Within ML-r2SCAN, Pt5SnGe (space group P4/mmm, No. 123) is found to have a reflectance (dip in reflectance) of 57.4 %.
Pu2Mg3Sn4 (space group P21/c, No. 14) was studied in ML-r2SCAN, where its rms Fermi velocity equals 2.28 ×10⁵ m/s.
the interface between VPd2 and InP(001) was studied in ML-r2SCAN with HSE06 band edges (remark: this method failed a lab check), where its hole barrier equals 0.91 eV.
Mg2AlTaO6 (space group Ibam, No. 72) (at 300 kelvin) was studied in ML-r2SCAN, where its lattice thermal conductivity in 100 nm grains equals 5.5 W/(m K).
TaNbNi4 (space group Pmmm) was studied in ML-r2SCAN, where its states at Fermi level with spin-orbit coupling equals 0.603 per eV per atom.
A neutral In-site vacancy (V(In)) in Ba3In(BO3)3 (space group R-3, No. 148) was studied in ML-r2SCAN, where its change of the net moment by a vacancy equals 1.454 μB.
Y2CuAu3 (space group Cm, No. 8) was studied in ML-r2SCAN, where its volume equals 20.4 Å³/atom.
Lu6MoO12 (space group R-3, No. 148) (at 300 kelvin) was studied in ML-r2SCAN, where its median free path (heat carriers) equals 37 nm.
RhTcGe (space group P-62m, No. 189) was studied in ML-r2SCAN, where its net magnetic moment equals 0.001 μB/atom.
Within ML-r2SCAN, CoTa2S4 (space group C2/m, No. 12) is found to have an elastic constant (C12) of 57 GPa.
Within ML-r2SCAN+rVV10, Th2UI6 (space group P1, No. 1) is found to have a reflectance (633 nm) of 20.0 %.
Within ML-r2SCAN, SrMoN3 (space group P1, No. 1) is found to have a highest phonon frequency of 975 cm-1.